Machine-learning estimates, not calculations

According to ML-estimated HSE06, a complex of Ca on the Hf sublattice and substitutional Mg on the Hf site at nearest-neighbour separation in polar orthorhombic HfO2 (remark: shallow levels aren't counted) has a thermodynamic 0/-2 level above the valence band of 1.33 eV.